Estimates, from a fitted model

# ML-estimated shear modulus [GPa]; ML-estimated characteristic Debye temperature [K]; ML-estimated highest phonon frequency ω_max [cm-1]
Al4Ba4S13Tm2: 23.0 263 508
Fe6O17Rb18Ti: 12.9 218 641
O6PtSe2: 22.1 248 835
Cu2In0.01Ge0.99Se3: 23.6 247 276
Ta2CuC: 77 298 687
Ir0.08Pt0.92: 68 233 187
Si0.97Ge0.03O2: 43.8 574 1181
TaGe3BiO10: 44.2 365 960
Ta0.2I0.8C0.994: 10.1 148 1539
BaLa2O6Sn: 56 377 661
Mn2Si3: 120 730 497
LaTa2: 27.4 156 190
FeSc2O4: 62 555 671